Estimates, from a fitted model

# ML-estimated hardness [GPa]
Ir12Si7, 12.7
Na4NiMo3O12, 3.59
Fe2.66Rh5Ga1.96Ge0.04, 4.36
Ga2CuO4, 10.2
Zn0.192Co0.768Fe0.015Ni0.029CrS0.996, 6.1
Ba11Ca, 0.422
Gd2AlO (P63/mmc, no. 194), 4.23
Yb3Ga5O12, 13.8
Pt0.07Ir0.93, 2.31
Sr8Ga13.22Si27Ge5.78, 5.8
Ru2Ge, 7.2
Pd2AuBi, 2.06
HfTaZr, 3.00
Fe3N4, 6.7
Fe3.3Sn0.2Si0.8, 5.6
Ga6P, 3.59
La3ZnIn2Cu2Se9, 2.71
AlB2Ir2, 12.0
NbPPt, 7.9
PrFe6Ga6 (Immm), 7.2
ZnCS3 (R-3c, no. 167), 2.11
TaPtSn, 5.9
AgCoSe (Fm-3m), 1.60
Ti0.779Hf0.041Ta0.1Al1.08 (P4/mmm, no. 123), 4.26
Nb0.61W0.39C, 19.5
Nb3.3Co9.7, 7.5
PrInNi, 3.67
AuB12, 30.4
LuPtWN3, 10.3
Sr1.4Fe5.6Se8 (P3121, no. 152), 1.88
RhO, 8.1
Ni3Pt7, 1.76